Approximate values: calculated results with some random noise added.

The approximate r2SCAN+rVV10 number for the unrelaxed work of adhesion of 1L MoS₂/Ti₂CCl₂ is 0.08 J m-2.
With approximate r²SCAN, the energy of the Si-site substitutional defect in the first atomic layer on the Si₀.₇₅Ge₀.₂₅ side, relative to the primary interface site for Ga in place of Ge or Si at the interface of Si on Si0.75Ge0.25(001) (1.66×10¹⁴ per cm²) (remark: the alloy is an ordered stand-in) is 0.06 eV.
This section concerns 1L Sb₂Te₃/ZrC (100), whose unrelaxed work of adhesion in approximate r2SCAN+rVV10 is about 0.43 J m-2.
Going by approximate r2SCAN+rVV10 with HSE06 band edges, the Ev(HfSe₂) - Ev(PtSeS) for PtSeS on HfSe2 (remark: this method failed a lab check: barrier for holes) should be about 0.89 eV.
In the case of Cm AlGa3N4(010) [wurtzite (11-20)] on Fm-3m Xe(111), the Ec(AlGa₃N₄) - Ec(Xe) from approximate r2SCAN+rVV10 with HSE06 band edges is -2.1 eV.
For the C(O)-Ta(Hf) complex in HfZrO₄ (Pc, an ordered alloy), we find the approximate HSE trap level Et − Ev (-/3-) to be about 5.03 eV.
Approximate HSE predicts the binding energy of the complex (> 0 is attractive) for neutral defects for N on O's site next to Si on Zr's site in monoclinic ZrO2 (P21/c) to be 0.4 eV.
Checked the approximate r²SCAN binding energy of the complex (> 0 is attractive) for Sc(Hf)⁻ + V(O)⁰ → (Sc(Hf)–V(O))⁻ for the Sc(Hf)-V(O) complex in monoclinic HfO₂ (P2₁/c) and got about 0.02 eV.
The entry for the HgMgSe (12.5% Hg)/CdSSe (6.25% Se) interface on a (001) InP substrate records the approximate HSE06+SOC Ec(CdS₀.₉₃₇₅Se₀.₀₆₂₅) - Ec(Hg₀.₁₂₅Mg₀.₈₇₅Se) as about -0.90 eV.
Using approximate HSE06+SOC, we find that the Ec(Al₀.₃₇₅Ga₀.₆₂₅Sb) - Ec(In₀.₆₈₇₅Al₀.₃₁₂₅As₀.₆₈₇₅Sb₀.₃₁₂₅) for the In₀.₆₈₇₅Al₀.₃₁₂₅As₀.₆₈₇₅Sb₀.₃₁₂₅/AlGaSb (37.5% Al) interface on a (110) GaSb substrate is about 0.9 eV.
The approximate r2SCAN+rVV10 with HSE06 band edges data give the Ec(ThO₂) - Ec(MoS₂) for Fm-3m ThO2(110) on P63/mmc MoS2(0001) as 4.50 eV.
The binding energy of the complex (> 0 is attractive) for neutral defects that approximate HSE assigns to the C(O)-Si(In) complex in bixbyite In₂O₃ (Ia3̄) (remark: C_O–Si_In(+3) has rearranged away from the named sites) is about 1.35 eV.
For a system consisting of the Ca(Hf)-Lu(Hf) complex in m-HfO₂, the approximate HSE binding energy of the complex (> 0 is attractive) for n-type limit, EF = Ec is -0.45 eV.
For migration of the C interstitial in tetragonal SrTiO₃ (q=+4), the migration barrier in all three dimensions expected from approximate r²SCAN is 2.6 eV.
